Machine-learning estimates, not calculations

diamond cubic Si in Fd-3m, vacant Si site and the Fe interstitial on neighbouring sites by ML-predicted HSE06 -> binding energy (positive if they attract) (v_Si(0) + Fe_i(+1) → v_Si–Fe_i(+1)) 1.51 eV